Estimated by a model fitted to DFT

* wurtzite GaN, Nb on Ga's site next to interstitial O: estimated HSE06 (remark: shallow levels aren't counted) transition level below conduction band (0/-1) 0.39 eV
* α-Al2O3, nearest-neighbor pair of an extra, interstitial N atom and an Y_Al substitution: ML-estimated HSE06 (remark: shallow levels aren't counted) 0/-1 level below the conduction band minimum 4.46 eV
* HfZrO4 (space group Pc), nearest-neighbor pair of germanium replacing a zirconium atom and aluminum on the zirconium site, an ordered alloy: surrogate HSE06 (remark: shallow levels aren't counted) energy of the 0/-1 transition below the conduction band bottom 4.5 eV
* h-BN, B on N's site next to interstitial K: surrogate HSE06 (remark: shallow levels aren't counted) 0/-1 thermodynamic level below the CBM 2.37 eV
* tetragonal rutile SnO2, N at an interstitial site directly beside the H_i defect: ML-predicted HSE06 (remark: shallow levels aren't counted) +4/+3 level below the conduction band minimum 2.78 eV
* monoclinic HfO2 (space group P21/c), B_Hf substitutional defect as a nearest neighbour of one In atom in place of a host Hf atom: surrogate HSE06 (remark: shallow levels aren't counted) ε(-2/-3) measured down from the conduction band edge 0.25 eV
* hexagonal La2O3, extra Cl atom between lattice sites adjacent to an extra Cu atom between lattice sites: ML-HSE06 (remark: shallow levels aren't counted) energy of the 0/-2 transition below the conduction band bottom 0.66 eV
* zinc-blende ZnS (space group F-43m), nearest-neighbor pair of a missing S atom and Fe in place of one Zn atom: surrogate HSE06 (remark: shallow levels aren't counted) transition level below conduction band (+2/0) 1.89 eV
* molybdenite (MoS2) (space group P63/mmc), beryllium substituting for molybdenum next to fluorine replacing a sulfur atom: ML-predicted HSE06 (remark: shallow levels aren't counted) transition level below conduction band (-1/-2) 0.7 eV
* diamond-cubic Ge (space group Fd-3m), substitutional Bi on the Ge site paired with the Ge monovacancy at nearest-neighbour distance: estimated HSE06 (remark: shallow levels aren't counted) transition level below conduction band (-1/-2) 0.33 eV
* cubic CeO2, N_O-Li_i complex: surrogate HSE06 (remark: shallow levels aren't counted) E_C − ε(+4/+3) 2.07 eV
* β-Ga2O3, Y_Ga-V_Ga complex: ML-estimated HSE06 (remark: shallow levels aren't counted) E_C − ε(-2/-3) 2.05 eV
* zinc-blende GaAs, Br on As's site next to K on Ga's site: ML-HSE06 (remark: shallow levels aren't counted) depth of the +1/0 level below the CBM 1.28 eV
* SiGe, ordered as zinc blende (the real alloy is random), Ge vacancy directly beside Be occupying one Ge site: surrogate HSE06 (remark: shallow levels aren't counted) transition level below conduction band (-1/-2) 0.7 eV
* α-quartz SiO2, Hf on Si's site next to Nb on Si's site: ML-predicted HSE06 (remark: shallow levels aren't counted) +1/0 transition level relative to the CBM (downward) 3.32 eV
* monoclinic ZrO2, Li on Zr's site next to N on O's site: ML-HSE06 (remark: shallow levels aren't counted) CBM-referenced depth of ε(+2/+1) 3.53 eV